Sr2ZnGe2OSe6 (space group P-421m, tetragonal), Ge and Zn on each other's sites, charge: 0
functional: ML-r2SCAN
defect formation energy E_form of a closely spaced antisite pair: 1.49 eV

Cu2WTe4 (space group I-42m, tetragonal), W and Te on each other's sites, charge: 0
functional: ML-r2SCAN+rVV10
defect formation energy E_form of a closely spaced antisite pair: 6.31 eV

La3Zn2Mo7 (space group R-3m), Zn and Mo on each other's sites, charge: 0
functional: ML-r2SCAN
defect formation energy E_form of a closely spaced antisite pair: 0.57 eV

Ti5Si (space group Cmmm, orthorhombic), Si and Ti on each other's sites, charge: 0
functional: ML-r2SCAN
defect formation energy E_form of a closely spaced antisite pair: 0.70 eV

SrNi4Ga8 (space group I4/mmm, tetragonal), Ni and Ga on each other's sites, charge: 0
functional: ML-r2SCAN
defect formation energy E_form of a closely spaced antisite pair: 0.99 eV

BaY2S4 (space group Cmcm, orthorhombic), Ba and Y on each other's sites, charge: 0
functional: ML-r2SCAN+rVV10
defect formation energy E_form of a closely spaced antisite pair: 2.08 eV

Bi12SnO20 (space group I23, cubic), Bi and Sn on each other's sites, charge: 0
functional: ML-r2SCAN
defect formation energy E_form of a closely spaced antisite pair: 1.12 eV

Zn31Ge12 (space group P321, trigonal), Zn and Ge on each other's sites, charge: 0
functional: ML-r2SCAN
defect formation energy E_form of a closely spaced antisite pair: -0.03 eV

SrPtSb-type BaPtAs, Pt and As on each other's sites, charge: 0
functional: ML-r2SCAN+rVV10
defect formation energy E_form of a closely spaced antisite pair: 1.06 eV

Ba3Pd4Zn4 (space group Immm, orthorhombic), Pd and Zn on each other's sites, charge: 0
functional: ML-r2SCAN
defect formation energy E_form of a closely spaced antisite pair: 0.52 eV

Rb3PtP2 (space group C2/c, monoclinic), Pt and Rb on each other's sites, charge: 0
functional: ML-r2SCAN
defect formation energy E_form of a closely spaced antisite pair: 2.93 eV

GaSn2Ru4Rh2 (space group Pnma), Rh and Ga on each other's sites, charge: 0
functional: ML-r2SCAN
defect formation energy E_form of a closely spaced antisite pair: 0.56 eV